{"compound": "La7YCo4Ag2Pd", "space_group": "P-3m1", "method": "ML-r2SCAN", "G [GPa]": 17}
{"compound": "(131)-oriented monoclinic La₂V₂N₅ surface", "space_group": "C2/m, No. 12", "method": "ML-r2SCAN", "electron work function [eV]": 2.9}